Estimates for ideal, clean interfaces

P-3m1 Ti2O(0001) on Cmcm ZrGe2(010) by surrogate r2SCAN+rVV10 => interfacial work of separation 4.7 J m⁻²
Ca(111) in contact with B-terminated YB2(0001) by surrogate r2SCAN+rVV10 (remark: this method has passed no lab check, and failed one on pairs that react) => interfacial work of separation 3.76 J m⁻²
TiO2(110) [P42/mnm]/half-Heusler ZrCoBi(110) interface by surrogate r2SCAN+rVV10 => interfacial work of separation 2.02 J m⁻²
inverse perovskite Ti3AlN(110)/cubic Ti2C(110) interface by surrogate r2SCAN+rVV10 => interfacial work of separation 4.49 J m⁻²
orthorhombic CuSe2(010)/cubic NdB6(111) interface by surrogate r2SCAN+rVV10 => interfacial work of separation 1.05 J m⁻²
P212121 As2O5(110) on F-43m BAs(110) by surrogate r2SCAN+rVV10 => interfacial work of separation 0.99 J m⁻²
C49 ZrSi2(021)/hexagonal YSi2(11-20) interface by surrogate r2SCAN+rVV10 => interfacial work of separation 1.69 J m⁻²
rhombohedral Ca2PI(0001)/cubic Si(111) interface by surrogate r2SCAN+rVV10 => interfacial work of separation 0.63 J m⁻²
hexagonal Nb2AlC(0001)/orthorhombic LaInO3(100) interface by surrogate r2SCAN+rVV10 (remark: this method failed a lab check: work of separation) => interfacial work of separation 3.33 J m⁻²
Cccm SrGa2Te4(010) on P3221 CaIr2P2(0001) by surrogate r2SCAN+rVV10 => interfacial work of separation 1.11 J m⁻²
P63/mmc Cd(0001) on P63/mmc Ta3AlC2(0001) by surrogate r2SCAN+rVV10 => interfacial work of separation 3.29 J m⁻²
cubic HoTe(100)/cubic ScPt3(110) interface by surrogate r2SCAN+rVV10 => interfacial work of separation 2.77 J m⁻²
cubic SrTl(111)/cubic AuZn(100) interface by surrogate r2SCAN+rVV10 => interfacial work of separation 1.99 J m⁻²
tetragonal PbTiO3(100)/rhombohedral KLaO2(0001) interface by surrogate r2SCAN+rVV10 => interfacial work of separation 0.46 J m⁻²
α-Ga(001)/cubic Cu3Au(111) interface by surrogate r2SCAN+rVV10 => interfacial work of separation 2.32 J m⁻²
Pnma Ni2Si(001) on P-6m2 WC(11-20) by surrogate r2SCAN+rVV10 => interfacial work of separation 4.96 J m⁻²
cubic LaSn3(110)/rhombohedral RbErO2(10-14) interface by surrogate r2SCAN+rVV10 (remark: this method failed a lab check: work of separation) => interfacial work of separation 0.83 J m⁻²
monoclinic TaS3(10-1)/scheelite-type CaZnF4(101) interface by surrogate r2SCAN+rVV10 (remark: this method failed a lab check: work of separation) => interfacial work of separation 0.34 J m⁻²
Pm-3m YAg(110) on Pm-3n Nb3Pt(100) by surrogate r2SCAN+rVV10 => interfacial work of separation 3.52 J m⁻²
cubic BaZrO3(100)/orthorhombic CaNb2O4(100) interface by surrogate r2SCAN+rVV10 => interfacial work of separation 1.29 J m⁻²
P63/mmc MnTe(10-10) on P21/c TaON(11-1) by surrogate r2SCAN+rVV10 => interfacial work of separation 0.48 J m⁻²
orthorhombic ThS2(001)/orthorhombic Si2N2O(110) interface by surrogate r2SCAN+rVV10 => interfacial work of separation 1.36 J m⁻²
cuprite Cu2O(110)/cubic InAs(110) interface by surrogate r2SCAN+rVV10 => interfacial work of separation 1.27 J m⁻²
hexagonal PdTe(10-10)/rhombohedral KPrO2(10-14) interface by surrogate r2SCAN+rVV10 (remark: this method failed a lab check: work of separation) => interfacial work of separation 0.54 J m⁻²